Surrogate-model predictions

wurtzite GaN (space group P63mc), Ta_Ga-Li_i complex / ML-estimated HSE06 (remark: shallow levels aren't counted) / +2/+1 ionization level above the VBM: 2.4 eV
molybdenite (MoS2) (space group P63/mmc), Sr on the Mo sublattice and a vacancy on the S sublattice side by side / estimated HSE06 / complex binding energy, Sr_Mo(-2) + v_S(0) → Sr_Mo–v_S(-2): 0.92 eV
zinc-blende GaAs, Cl interstitial beside Cu replacing a Ga atom / estimated HSE06 (remark: shallow levels aren't counted) / +1/0 transition level relative to the CBM (downward): 1.32 eV
ZnSe, C_int in the +2 charge state, zinc-blende / ML-predicted r2SCAN / migration energy: 0.86 eV
α-SnO (space group P4/nmm), first-neighbour pair formed by a single Zr atom replacing Sn and Na at a site normally held by Sn / estimated HSE06 / pair binding energy at total charge -1: 0.01 eV
HfSiO4 (space group I41/amd), tungsten migration by the interstitial mechanism, zircon-type, charge +3 / estimated r2SCAN / long-range migration barrier: 1.07 eV
wurtzite AlN, 1NN complex of substitutional P on the N site with Sn occupying one Al site / surrogate HSE06 (remark: shallow levels aren't counted) / +1/-1 level, VBM-referenced: 4.35 eV
4H-SiC, Fe_i defect paired with one Si atom in an interstitial position at nearest-neighbour distance / ML-HSE06 (remark: shallow levels aren't counted) / E_C − ε(+3/+2): 2.51 eV
SiGe, ordered as zinc blende (the real alloy is random), B_Si-Be_Ge pair / ML-estimated HSE06 (remark: shallow levels aren't counted) / location of ε(-2/-3) above the valence band edge: 0.38 eV
monoclinic HfO2 (space group P21/c), lithium interstitial next to a lithium atom at an interstitial site / ML-HSE06 / binding energy (positive if they attract) (Li_i(-1) + Li_i(+1) → Li_i–Li_i(0)): 0.75 eV
sapphire (Al2O3), complex of substitutional C on the Al sublattice and a Ni atom at an interstitial site / ML-HSE06 (remark: shallow levels aren't counted) / transition level for +2/+1 relative to the VBM: 2.92 eV
cubic BN, one Ni atom in an interstitial position and an interstitial O atom side by side / ML-predicted HSE06 / binding energy of the 0 complex: 1.58 eV
tetragonal SrTiO3 (space group I4/mcm), Al on Sr's site next to interstitial vanadium (V, which isn't a vacancy) / ML-predicted hybrid DFT (HSE06) / binding energy (positive if they attract) (Fermi level at the conduction band's bottom): 0.84 eV
ZnO (space group P63mc), interstitial Ti in the +3 charge state, wurtzite / ML-predicted HSE06 / migration barrier: 1.29 eV
ZrO2, Na_i, q = +1, tetragonal / ML-predicted r2SCAN / migration enthalpy: 1.51 eV
bixbyite In2O3 (space group Ia-3), substitutional S on the O sublattice next to a F atom at an interstitial site / ML-HSE06 / binding energy of the complex formed via S_O(0) + F_i(-1) → S_O–F_i(-1): 0.26 eV
cubic Sc2O3, Li atom occupying a Sc site paired with Re at a Sc site / ML-predicted HSE06 / energy lowering upon pairing, Li_Sc(-2) + Re_Sc(-1) → Li_Sc–Re_Sc(-3): -0.3 eV
zinc-blende GaP, interstitial Cu paired with a Cu atom at an interstitial site / ML-predicted HSE06 / binding energy (positive if they attract) (between neutral defects): 1.33 eV
diamond cubic Si (space group Fd-3m), complex of an arsenic atom occupying a silicon site and an iron atom at an interstitial site / ML-HSE06 (remark: shallow levels aren't counted) / +2/+1 charge-state transition energy above the VBM: 0.29 eV
Ga2O3 (space group C2/m), interstitial bismuth diffusion, β-phase, charge +3 / ML-predicted HSE06 / long-range migration barrier: 1.32 eV
HfZrO4 (space group Pc), one Cu atom in place of a host Hf atom next to one N atom in place of a host O atom, an ordered alloy / ML-predicted HSE06 / binding energy of the neutral pair: 3.43 eV
orthorhombic Si2N2O, Si vacancy beside Sc replacing a Si atom / estimated HSE06 (remark: shallow levels aren't counted) / -3/-4 level, VBM-referenced: 4.42 eV
diamond-cubic Ge, complex of tellurium in place of one germanium atom and an oxygen interstitial / ML-estimated HSE06 / binding energy (positive if they attract) (Fermi level at mid-gap): 0.11 eV
rock-salt MgO, Y_Mg-Zr_Mg pair / estimated HSE06 (remark: shallow levels aren't counted) / 0/-1 thermodynamic level (from VBM): 6.33 eV
quartz (SiO2) (space group P3221), Nb on Si's site next to P on Si's site / ML-estimated HSE06 (remark: shallow levels aren't counted) / transition level above valence band (0/-1): 6.37 eV
rhombohedral LaAlO3 (space group R-3c), Mg_Al-Ti_La pair / estimated HSE06 (remark: shallow levels aren't counted) / E(-1/-2) − E_VBM: 4.75 eV
fluorite CaF2, complex of a copper atom occupying a calcium site and sodium in place of one calcium atom / ML-HSE06 (remark: shallow levels aren't counted) / -2/-4 level, VBM-referenced: 9.3 eV
Y2O3 (space group Ia-3), Cd migration by the vacancy mechanism, bixbyite, on Y's site, paired with a vacancy of Y, charge -4 / ML-estimated r2SCAN / migration barrier: 2.38 eV
InGaZnO4 (space group P2/m), nearest-neighbor pair of a vacancy on the Ga site and Si in place of one Zn atom, an ordered alloy / ML-estimated HSE06 (remark: shallow levels aren't counted) / ε(0/-1) − E_V: 1.2 eV